# ML estimates for real and hypothetical materials (not calculations)

We ran ML-r2SCAN with HSE06's shift on Sn$_{0.43}$Ca$_{0.29}$Zr$_{0.28}$ metallic glass (remark: a learned potential made the glass; this method failed a lab check) and found that its estimated E$_g$ (Tauc) is 1.95 eV.
We ran ML-r2SCAN+rVV10 on TiCu$_2$Se$_4$ in bilayer form (remark: this method failed a lab check) and found that its reversible work of separation per unit interface area is 0.367 J/m^2.
When a H interstitial (H$_{i}$) in Sr$_3$(PO$_4$)$_2$ [R-3m] (optimal growth conditions for forming the defect) is calculated with ML-r2SCAN with HSE06 band edges (remark: further charges may be stable), the E$_{form}$ (E$_F$ at midgap) is 1.81 eV.
We ran ML-r2SCAN0 on C9H13NO6S [P21] (remark: without LO-TO splitting) and found that its highest optical phonon frequency at Γ is 3417 cm^-1.